- P in Al at 900 K: ML-r²SCAN GB segregation free energy -0.56 eV
- monoclinic ZnSiO3(110) on top of monoclinic InTaO4(110): ML-r²SCAN+rVV10 (remark: this method failed a lab check) work per unit area to separate the interface into two free surfaces 1.39 J/m2
- Ba2HfVO6 (P-1): ML-r²SCAN+U hole effective mass 5.7 m_e
- cubic KBr(100) on top of orthorhombic Pb3O4(100): ML-r²SCAN+rVV10 (remark: this method failed a lab check) work per unit area to separate the interface into two free surfaces 0.30 J/m2
- TaV2O7F (Pmmn): ML-r²SCAN formation energy per atom -2.75 eV atom⁻¹
- ZnP2 (P2_1/c): ML-r²SCAN predicted band gap 0.93 eV
- C13H19NO (Cc): ML-r²SCAN and r²SCAN+rVV10 ε_inf 2.62
- CsCo2P2 (I4/mmm), neutral phosphorus-site vacancy, in the phosphorus-rich limit: ML-r²SCAN formation enthalpy 3.39 eV
- glassy B-N-W-H (8 at.% N, 8 at.% W and 7 at.% H, balance B, ρ = 2.463 g/cm³): ML-r²SCAN+rVV10 (remark: a learned potential made the glass) ΔE_form 0.01 eV atom⁻¹
- Pd5ZnBa2 (P4/mmm): ML-r²SCAN electron-phonon resistivity at 300 K 19.0 μΩ-cm
- NbNi3 on GaN(000-1): ML-r²SCAN with HSE06 band edges (remark: this method failed a lab check) n-type Schottky barrier height 1.03 eV
- ZnGa2S4 (R-3m): ML-HSE06 predicted band gap 1.63 eV
- TiSn (F-43m): ML-HSEsol ε_inf 18.2
- PdF2 (Pbcn), fluorine-site vacancy: ML-r²SCAN with HSE06 band edges (remark: further charges may be stable) ε(1+/0) − E_v 0.96 eV
- ZnS(110)/CuGa2 interface: ML-r²SCAN γ_int 0.68 J/m2
- O-terminated diamond(111)/Hf2Cu interface: ML-r²SCAN with HSE06 band edges (remark: this method failed a lab check) n-type Schottky barrier height 3.34 eV
- CsLaP2Se5S2 (F-43m): ML-r²SCAN+rVV10 electron effective mass 0.53 m_e
- LaCa2Be2 (Cmmm): ML-GGA-PBEsol electron-phonon resistivity at 300 K 43.2 μΩ-cm
- SrPd5P3 (Cmcm): ML-r²SCAN plasma energy 2.68 eV
- Si(111)/V2B3 interface, with interfacial Ag: ML-r²SCAN with HSE06 band edges (remark: this method failed a lab check) n-type Schottky barrier height 0.57 eV
- La3Mg10Sb3Rh6 (F-43m): ML-r²SCAN formation energy per atom -0.64 eV atom⁻¹
- film of Fe3Zr on a-Al2O3: ML-r²SCAN (remark: a learned potential made the glass; this method failed a lab check) effective work function (EWF) 3.86 eV
- PtTe/1L-ZrSe2 contact: ML-r²SCAN+rVV10 with HSE06 band edges (remark: this method failed a lab check) n-type Schottky barrier height 0.24 eV
- BaHf2Fe4S2F12 (Immm): ML-GGA-PBEsol formation energy per atom -2.61 eV atom⁻¹
- Sr3Hf4Ge4(101) surface (Immm): ML-r²SCAN WF 2.74 eV
- a-SiO2/a-HfO2 interface with B–Ge oxide interlayer (cation ratio 50:50): ML-r²SCAN (remark: a learned potential made the glass; this method failed a lab check; the HfO2 is largely crystalline) threshold voltage shift ΔV_th -0.146 V
- Th11Si9PSe4S3 (I4/m): ML-r²SCAN, quasi-harmonic to first order mean linear thermal expansion coefficient at 300 K from r2SCAN 8.8 ppm/K
- RhSbSe3 (Pnma), antisite selenium on the antimony sublattice, defect formation energy minimized over growth conditions: ML-r²SCAN with HSE06 band edges (remark: further charges may be stable) formation energy (E_F = E_g/2) 1.02 eV
- Sr4LaAsSe4 (I4/mmm): ML-r²SCAN+rVV10 modulus of rigidity (G) 33.3 GPa
- PrNdP2 (P6_3mc): ML-r²SCAN+rVV10 K_0 80 GPa
- ScVCo2Sb2 (Pca21): ML-r²SCAN hole effective mass 1.79 m_e
- Zr14Sn3Pt4O40 (P1): ML-r²SCAN K_0 191 GPa